Compound & Space group & Case & Method & Remark & Result \\
\hline
Ca6As2ON & Pmm2 & - & ML-DFT (r2SCAN) & - & predicted band gap 0.0 eV \\
a-Zn$_{13.1}$Ga$_{11.9}$Sn$_{8.2}$In$_{7.8}$O$_{59}$ & - & - & ML-r²SCAN+rVV10 & a learned potential made the glass & Young's modulus 110 GPa \\
BaTm2CuO5 & Pnma & - & ML-DFT (r2SCAN) & - & hole mass 17 m_e \\
In$_8$SbP$_7$ & F-43m & (331) facet & ML-DFT (r2SCAN) & - & surface energy 0.7 J/m² \\
Sr$_2$TaSi$_2$Sn$_4$ & Cmm2 & - & ML-DFT (r2SCAN) & - & plasma frequency 3.3 eV \\
Cr-Bi compound CrBi & R-3m & - & ML-DFT (r2SCAN) & - & mean linear thermal expansion at 300 K 17 ppm/K \\
Ca-Ni-Au-Ga compound Ca$_2$Ni$_3$AuGa$_4$ & P-4m2 & - & ML-DFT (r2SCAN) & - & shear modulus 24 GPa \\
a-Ta$_{18}$B$_{14.8}$O$_{67.2}$ & - & - & ML-DFT (r2SCAN) & a learned potential made the glass & static dielectric constant 12 \\
Fe$_3$Al$_2$Si$_4$(021) covered by Ba$_2$ZnN$_2$(110) & - & - & ML-r²SCAN+rVV10 & this method failed a lab check & work of separation 2.1 J/m² \\
crystalline VN on top of HfSiO$_4$, with 2 interfacial O atoms per nm² & - & - & ML-DFT (r2SCAN) & a learned potential made the glass & unrelaxed work of separation 1.8 J/m² \\
a-NbSi (atomic ratio Nb:Si = 56:44, ρ = 2.618 g/cm³) & - & - & ML-r²SCAN+rVV10 & a learned potential made the glass & formation energy -0.2 eV/atom \\
SiGeSe$_2$S$_2$ & I-42d & - & ML-r²SCAN+rVV10 & - & mean lattice thermal conductivity with one isotope of each element at 300 K by the Boltzmann equation in r2SCAN 4 W/(m K) \\
BaCu6Sn2 & P4/mmm & - & ML-DFT (r2SCAN) & - & energy of formation -0.1 eV per atom \\
Zr5PdSe4 & C2/m & - & ML-DFT (r2SCAN) & - & shear modulus 45 GPa \\
Sr2GeO3 & P-1 & (001) surface & ML-DFT (r2SCAN) & - & ionization potential 4.0 eV \\
Pm-3m LaPb3(110) on R3m InSe(0001) & - & - & ML-r²SCAN+rVV10 & this method failed a lab check & work of separation 0.6 J/m² \\
Fm-3m Pt(110) on I4mm Pd2HfTiO6(110) [perovskite (100)] & - & - & ML-r²SCAN+rVV10 with HSE06 band edges & this method failed a lab check & electron barrier 0.9 eV \\
a-Zr$_{18}$Hf$_{12.7}$Ti$_{2.7}$O$_{66.7}$ & - & - & ML-DFT (r2SCAN) & a learned potential made the glass & static dielectric constant 22 \\
Fe3(PO4)4 & P-6m2 & (20-21) surface & ML-DFT (r2SCAN) & - & work function 7.1 eV \\
a-SiC:H (29 at.% Si, 51 at.% C and 20 at.% H, ρ = 2.379 g/cm³) & - & - & ML-r²SCAN+rVV10 & a learned potential made the glass & formation energy 0.2 eV/atom \\
scandium digermanide (ScGe$_2$) & P6$_2$22 & (0001) facet & an ML model of the study of adsorption in HSE06 (starting from r²SCAN's structures) & - & adsorption energy of H by HSE06 0.0 eV \\
Ca$_3$Ta$_2$SnAs$_4$O$_{15}$ & P1 & - & ML-r²SCAN+U & without LO-TO splitting & top optical phonon 902 cm⁻¹ \\
Na$_4$Fe$_9$Ir$_3$RhO$_{22}$ & R-3 & - & ML-DFT (r2SCAN) & - & shear modulus 54 GPa \\
Na$_9$Pr$_3$ScAg$_3$Ge$_4$O$_{20}$ & Cmc2$_1$ & - & ML-hybrid DFT (HSE06) & 4f levels left out & predicted band gap 3.3 eV \\